Estimated by a model fitted to DFT

ML-HSE06 run on beta-Ga2O3, (P_Ga + Ti_Ga) complex finished: association energy (n-type limit, EF = Ec, positive = bound) = 0.11 eV
ML-estimated HSE06 run on Si-I, (v_Si + Cr_i) complex finished: association energy (v_Si′′ + Cr_i^• ⇌ (v_Si–Cr_i)′, positive = bound) = 2.68 eV
surrogate HSE06 run on monoclinic HfO2, (In_Hf + Nb_Hf) complex finished: association energy (neutral defects, positive = bound) = 3.52 eV
estimated HSE06 run on theta-Al2O3, (Nb_Al + v_Al) complex finished: association energy (p-type limit, EF = Ev, positive = bound) = -0.54 eV
ML-HSE06 run on monoclinic ZrO2, (Sn_Zr + W_Zr) complex finished: association energy (EF = Ev + Eg/2, positive = bound) = 0.26 eV